Surrogate-model predictions

{"formula": "wurtzite GaN", "sg": "P63mc", "case": "Na on Ga's site next to interstitial Be", "xc": "ML-predicted HSE06", "binding energy (positive if they attract) (Na_Ga(-1) + Be_i(+2) → Na_Ga–Be_i(+1)) [eV]": 2.38}
{"formula": "MoS2", "case": "diffusing Ru interstitials carrying total charge +2, bulk 2H", "xc": "surrogate r2SCAN", "rate-limiting migration barrier [eV]": 1.28}